trigonal KMgUCl₆ (P3̄1c)
functional: ML-r²SCAN+U
vibrational Helmholtz energy A_vib at 100 K: 21.7 meV per atom

trigonal Ni₃PdSeS₃ (P3)
functional: ML-r2SCAN
vibrational Helmholtz energy A_vib at 100 K: 36.0 meV per atom

MgPO2S (P-1)
functional: ML-r²SCAN+rVV10
vibrational Helmholtz energy A_vib at 100 K: 77.5 meV per atom

monoclinic NaAuF₄ (C2/c)
functional: ML-r2SCAN
vibrational Helmholtz energy A_vib at 100 K: 44.4 meV per atom

NiGa2O4 (Imma)
functional: ML-r²SCAN+U
vibrational Helmholtz energy A_vib at 100 K: 70.3 meV per atom

orthorhombic RbNaTe (Pnma)
functional: ML-r²SCAN+rVV10
vibrational Helmholtz energy A_vib at 100 K: 8.1 meV per atom

monoclinic Rb₂Hg₂PdCl₈ (C2/m)
functional: ML-r²SCAN+rVV10
vibrational Helmholtz energy A_vib at 100 K: 16.0 meV per atom

Na2Cu2O(SO4)2 (P42)
functional: ML-r2SCAN
vibrational Helmholtz energy A_vib at 100 K: 79.3 meV per atom